The ML-estimated bulk modulus K of CdFeSbF is on the order of 62 GPa.